# Learned estimates of DFT results for materials that may not exist (not calculations)

Compound  Symmetry  Theory  Electron band mass [m₀]
C3H10ClBrO3  P2_12_12_1, #19  ML-r²SCAN+rVV10  3.2
Y20P4Se10S5N6  C2/m, #12  ML-DFT (r2SCAN)  0.67
Mg2InIrTeO8  C2, #5  ML-DFT (r2SCAN)  0.49
Cs6NiH8  Fm-3m, #225  ML-DFT (r2SCAN)  0.74
Mn3TaO8  Cc, #9  ML-r²SCAN+U  3.4
Y2Lu2Ge15O24  R3  ML-r²SCAN+rVV10, without spin-orbit coupling, over all directions  1.55
rhombohedral trimethylindium (C3H9In)  -  ML-r²SCAN+rVV10  0.78
Na2AgCrF8  Cmmm, #65  ML-DFT (r2SCAN)  8.0
Ce3S2O4  P-1  ML-DFT (r2SCAN)  20.9
K5HBr4  I4/mmm  ML-r²SCAN+rVV10  0.65
Fr8HfV7O24  C2/m, #12  ML-r²SCAN+rVV10  16.5
Ge5Se6S4  P-1  ML-DFT (r2SCAN)  0.64
Te4As4SeS  Cmm2, #35  ML-r²SCAN, over all directions  0.203
SrMgCr2O8  R-3  ML-r²SCAN+U  7.0
Cr(PH3)F3  Aem2, #39  ML-r²SCAN+U+rVV10  1.49
Li2SnPaCl8  P-1, #2  ML-r²SCAN+rVV10  15.4
NdNb5O14  Pmna, #53  ML-DFT (r2SCAN)  1.02
Na2UO4 (sodium monouranate)  P2/m, #10  ML-r²SCAN+U  17.1
Zr3WN6  Cmc2_1, #36  ML-r²SCAN, without spin-orbit coupling, over all directions  1.19
MgGaInS4  P3, #143  ML-DFT (r2SCAN)  0.29
CaLuCuSeS2  I4_1/a, #88  ML-DFT (r2SCAN)  0.66
Bi3Al5O12  P-3m1, #164  ML-DFT (r2SCAN)  0.93
Rb2Ba4Mn5TeO18  R-3m, #166  ML-DFT (r2SCAN)  9.9
Li6O2(O2)  C2/m  ML-DFT (r2SCAN)  1.28